an ML model of a dielectric-dependent hybrid with spin–orbit coupling gives KTaO3/Ba0.5Ca0.5TiO3 on LaScO3(001) (remark: this method failed a lab check) a valence-band edge of KTaO3 above that of Ba0.5Ca0.5TiO3 of -0.2 eV.
an ML model of a dielectric-dependent hybrid with spin–orbit coupling predicts that NaxAg1−xNbO3 (x = 0.5)/KTaO3 grown on LSAT(001) (remark: this method failed a lab check) has a valence-band edge of Na0.5Ag0.5NbO3 above that of KTaO3 of 1.1 eV.
an ML model of a dielectric-dependent hybrid with spin–orbit coupling predicts that BiLuO3/SrSnO3 grown on PbSnO3(001) (remark: this method failed a lab check) has a valence-band edge of BiLuO3 above that of SrSnO3 of 1.6 eV.
an ML model of a dielectric-dependent hybrid with spin–orbit coupling gives NaSbO3/KTaxNb1−xO3 (x = 0.25) grown on GdScO3(001) (remark: this method failed a lab check) a valence-band edge of NaSbO3 above that of KTa0.25Nb0.75O3 of -0.6 eV.
an ML model of a dielectric-dependent hybrid with spin–orbit coupling gives CaHfO3/Ba0.5Sr0.5Hf0.5Ge0.5O3 on Ba0.5Pb0.5TiO3(001) (remark: this method failed a lab check) a valence-band edge of CaHfO3 above that of Ba0.5Sr0.5Hf0.5Ge0.5O3 of 0.0 eV.
an ML model of a dielectric-dependent hybrid with spin–orbit coupling gives AgTaO3/Ba0.5Pb0.5TiO3 on KTaO3(001) (remark: this method failed a lab check) a valence-band edge of AgTaO3 above that of Ba0.5Pb0.5TiO3 of -0.3 eV.
an ML model of a dielectric-dependent hybrid with spin–orbit coupling predicts that SrSnxTi1−xO3 (x = 0.5)/LaAlxGa1−xO3 (x = 0.5) grown on SrSnO3(001) (remark: this method failed a lab check) has a valence-band edge of SrSn0.5Ti0.5O3 above that of LaAl0.5Ga0.5O3 of -0.3 eV.
an ML model of a dielectric-dependent hybrid with spin–orbit coupling gives LaGaO3/CaHfxSn1−xO3 (x = 0.5) grown on K0.5Ag0.5NbO3(001) (remark: this method failed a lab check) a valence-band edge of LaGaO3 above that of CaHf0.5Sn0.5O3 of 0.6 eV.
an ML model of a dielectric-dependent hybrid with spin–orbit coupling gives BaxSr1−xZrO3 (x = 0.5)/SrTiO3 grown on SrTiO3(001) (remark: this method failed a lab check) a valence-band edge of Ba0.5Sr0.5ZrO3 above that of SrTiO3 of -0.6 eV.
an ML model of a dielectric-dependent hybrid with spin–orbit coupling gives PbZrO3/LaInO3 grown on LaScO3(001) (remark: this method failed a lab check) a valence-band edge of PbZrO3 above that of LaInO3 of 0.7 eV.
an ML model of a dielectric-dependent hybrid with spin–orbit coupling gives Ba0.5Pb0.5ZrO3/Sr0.5Pb0.5Hf0.75Ge0.25O3 on PrScO3(001) (remark: this method failed a lab check) a valence-band edge of Ba0.5Pb0.5ZrO3 above that of Sr0.5Pb0.5Hf0.75Ge0.25O3 of -0.1 eV.
an ML model of a dielectric-dependent hybrid with spin–orbit coupling predicts that β-(AlxIn1−x)2O3 (x = 0.75)/β-AlInxGa1−xO3 (x = 0.5) grown on β-Al1.5Ga0.5O3(010) (remark: this method failed a lab check) has a valence-band edge of β-Al1.5In0.5O3 above that of β-AlIn0.5Ga0.5O3 of -0.2 eV.
an ML model of a dielectric-dependent hybrid with spin–orbit coupling predicts that β-Al0.5In0.25Ga1.25O3/β-Al1.5In0.5O3 on β-Al1.5Ga0.5O3(010) (remark: this method failed a lab check) has a valence-band edge of β-Al0.5In0.25Ga1.25O3 above that of β-Al1.5In0.5O3 of 0.4 eV.
an ML model of a dielectric-dependent hybrid with spin–orbit coupling predicts that NaNbO3/PbHfxGe1−xO3 (x = 0.25) grown on BiScO3(001) (remark: this method failed a lab check) has a valence-band edge of NaNbO3 above that of PbHf0.25Ge0.75O3 of -0.6 eV.
an ML model of a dielectric-dependent hybrid with spin–orbit coupling gives β-Al0.25In0.25Ga1.5O3/β-(AlxGa1−x)2O3 (x = 0.25) grown on β-Al1.25In0.25Ga0.5O3(001) (remark: this method failed a lab check) a valence-band edge of β-Al0.25In0.25Ga1.5O3 above that of β-Al0.5Ga1.5O3 of 0.0 eV.
an ML model of a dielectric-dependent hybrid with spin–orbit coupling predicts that YScO3/BaxPb1−xTiO3 (x = 0.5) grown on PbSnO3(001) (remark: this method failed a lab check) has a valence-band edge of YScO3 above that of Ba0.5Pb0.5TiO3 of -0.7 eV.